Neural-network predictions for materials that may not exist.

At the ML-HSE06 level, amorphous AlSiScOx (Al:Si:Sc = 71:24:5) (remark: a learned potential made the glass) shows a predicted E_gap (incl. tail states) of 5.51 eV.
At the ML-r2SCAN+D3 level, amorphous Ga53Te42S5 (remark: a learned potential made the glass) shows a predicted energy gap excluding band tails of 1.52 eV.
According to ML-HSE06, amorphous Ga–Si–As–Te–Se (15 at.% Ga, 11 at.% Si, 11 at.% As, 50 at.% Te and 13 at.% Se) (remark: a learned potential made the glass) has a predicted energy gap excluding band tails of 1.62 eV.
According to ML-HSE06, amorphous Ge79Sr14Ti7 oxynitride with 9% N (remark: a learned potential made the glass) has a predicted E_gap (incl. tail states) of 3.98 eV.
At the ML-HSE06 level, amorphous Ge–Sb–Te (49 at.% Ge, 13 at.% Sb and 38 at.% Te) (remark: a learned potential made the glass) shows a predicted energy gap excluding band tails of 1.23 eV.
According to ML-HSE06, amorphous SiMgTaYOx (Si:Mg:Ta:Y = 49:27:13:11) (remark: a learned potential made the glass) has a predicted E_gap (incl. tail states) of 5.36 eV.
According to ML-HSE06, amorphous Ge-Sr-O-N (cation ratio Ge:Sr = 80:20, N/(N+O) = 0.26) (remark: a learned potential made the glass) has a predicted E_gap (incl. tail states) of 3.60 eV.
At the ML-r2SCAN+D3 level, amorphous As–Sb–Se–S (16 at.% As, 17 at.% Sb, 42 at.% Se and 25 at.% S) (remark: a learned potential made the glass) shows a predicted energy gap excluding band tails of 1.50 eV.
According to ML-r2SCAN, amorphous Mg-Si-O-N (cation ratio Mg:Si = 60:40, N/(N+O) = 0.12) (remark: a learned potential made the glass) has a predicted E_gap (incl. tail states) of 3.44 eV.
According to ML-HSE06, amorphous Ga–Ge–Te (6 at.% Ga, 15 at.% Ge and 79 at.% Te) (remark: a learned potential made the glass) has a predicted energy gap excluding band tails of 1.24 eV.
At the ML-HSE06 level, amorphous Si-Sr-La-O-N (cation ratio Si:Sr:La = 41:36:23, N/(N+O) = 0.4) (remark: a learned potential made the glass) shows a predicted E_gap (incl. tail states) of 3.43 eV.
At the ML-r2SCAN+D3 level, amorphous GaTeSe (atomic ratio Ga:Te:Se = 10:10:80) (remark: a learned potential made the glass) shows a predicted energy gap excluding band tails of 1.25 eV.
According to ML-HSE06, amorphous SiLaTiOx (Si:La:Ti = 48:33:19) (remark: a learned potential made the glass) has a predicted E_gap (incl. tail states) of 4.84 eV.
According to ML-HSE06, amorphous Ga–Bi (55 at.% Ga and 45 at.% Bi) (remark: a learned potential made the glass) has a predicted energy gap excluding band tails of 1.60 eV.
At the ML-r2SCAN level, amorphous Si-Mg-Y-O-N (cation ratio Si:Mg:Y = 50:30:20, N/(N+O) = 0.23) (remark: a learned potential made the glass) shows a predicted E_gap (incl. tail states) of 3.56 eV.
According to ML-r2SCAN, amorphous Si62Al22Ta16 oxynitride with 15% N (remark: a learned potential made the glass) has a predicted E_gap (incl. tail states) of 2.97 eV.